Calculated results with some random noise added

Q: What does approximate r2SCAN give for diffusion of interstitial As in 4H-silicon carbide (q=+1, unpaired electrons: 2) (remark: If the spin changes on the way, to 0 unpaired electrons, the barrier in HSE06 could be as low as 3.06 eV)?
A: The migration barrier (within the (0 0 1) plane) is 3.15 eV.

Task: estimate the approximate r2SCAN result for S migration by the vacancy mechanism in BN (F-43m) (zinc-blende, on N's site, paired with a vacancy of N, charge +2).
Answer: migration barrier (in all three dimensions) 7.51 eV